Estimates for ideal, clean interfaces

| Crystal | Theory | Remark | Work of separation [J/m^2] |
|---|---|---|---|
| FePd(001) grown on Pd₃Te₂(010) | ML-estimated r2SCAN+rVV10 | - | 3.13 |
| CdGeAs₂(101) grown on InGaAs₂(100) [zincblende (110)] | ML-estimated r2SCAN+rVV10 | - | 0.73 |
| CuAu₃(100) grown on CoAl₂O₄(100) | ML-estimated r2SCAN+rVV10 | this method failed a lab check: work of separation | 1.85 |
| cubic CdS(111)A grown on CaAgP(101̄0) | ML-estimated r2SCAN+rVV10 | - | 1.52 |
| Al(100) grown on ZnAl₂Se₄(100) | ML-estimated r2SCAN+rVV10 | this method failed a lab check: work of separation | 0.46 |
| P6322 BaAl2O4(0001) on Pnma GdAlO3(110) | ML-estimated r2SCAN+rVV10 | - | 2.37 |
| PtAl(110) grown on SrTl(110) | ML-estimated r2SCAN+rVV10 | - | 2.19 |
| Mg(101̄0) grown on HfB₁₂(111) | ML-estimated r2SCAN+rVV10 | - | 3.84 |
| P63/mmc Be(0001) on I-42m Cu2WS4(001) | ML-estimated r2SCAN+rVV10 | this method failed a lab check: work of separation | 0.23 |
| Zr(0001) grown on LaH₂(110) | ML-estimated r2SCAN+rVV10 | - | 1.83 |
| P42/mnm MgF2(100) on Pnma GeSe(100) | ML-estimated r2SCAN+rVV10 | - | 0.23 |
| triclinic HfZrO₄(101) [baddeleyite (-101)] grown on MgCN₂(011̄2) | ML-estimated r2SCAN+rVV10 | - | 1.58 |
| Pm-3m MgAg(110) on C2/m Sc2Si2O7(010) | ML-estimated r2SCAN+rVV10 | this method failed a lab check: work of separation | 1.1 |
| I-4 Zr3Te(110) on Pnma GdScO3(100) | ML-estimated r2SCAN+rVV10 | this method failed a lab check: work of separation | 2.32 |
| InBi(001) grown on GeS(001) | ML-estimated r2SCAN+rVV10 | this method failed a lab check: work of separation | 0.3 |
| Co₂AlSi₂(011̄1) grown on BaTe₃(001) | ML-estimated r2SCAN+rVV10 | this method failed a lab check: work of separation | 1.27 |
| Pm-3m PrMg(110) on P-3m1 HfTe2(0001) | ML-estimated r2SCAN+rVV10 | - | 1.28 |
| Ta₂Se(001) grown on PbO(100) | ML-estimated r2SCAN+rVV10 | this method failed a lab check: work of separation | 0.34 |
| BaZrO₃(100) grown on BaZrN₂(001) | ML-estimated r2SCAN+rVV10 | - | 2.76 |
| Sr(001)/ThO₂(110) interface | ML-estimated r2SCAN+rVV10 | this method failed a lab check: a work of adhesion's change between two substrates | 0.92 |
| WB(001) grown on Mg₃NF₃(100) | ML-estimated r2SCAN+rVV10 | this method failed a lab check: work of separation | 1.13 |
| Sb₂Te(0001) grown on trigonal La₂O₃(0001) | ML-estimated r2SCAN+rVV10 | this method failed a lab check: work of separation | 0.31 |
| P6/mmm YB2(10-11) on Pm-3n V3Si(110) | ML-estimated r2SCAN+rVV10 | - | 3.68 |
| Hf(0001) grown on BaNiO₃(101̄0) | ML-estimated r2SCAN+rVV10 | this method failed a lab check: work of separation | 4.98 |
| Pm-3m LaZn(111) on P6/mmm CoSn(20-21) | ML-estimated r2SCAN+rVV10 | - | 2.46 |
| Fe₄N(100) grown on YGe(001) | ML-estimated r2SCAN+rVV10 | - | 2.77 |
| Nb₃Se₄(101̄0) grown on ScNiSb(110) | ML-estimated r2SCAN+rVV10 | this method failed a lab check: work of separation | 1.28 |
| SrAg₅(101̄0) grown on Ge₂As₂Te₅(0001) | ML-estimated r2SCAN+rVV10 | this method failed a lab check: work of separation | 1.18 |
| NbIr(110) grown on Cu(110) | ML-estimated r2SCAN+rVV10 | - | 3.63 |
| P4/mmm TiAl(110) on C2/m CuAl(001) | ML-estimated r2SCAN+rVV10 | - | 3.51 |
| MnPd(110) grown on Ta₂Ni(101) | ML-estimated r2SCAN+rVV10 | - | 3.98 |
| LiBr(110) grown on RuSi(110) | ML-estimated r2SCAN+rVV10 | - | 0.46 |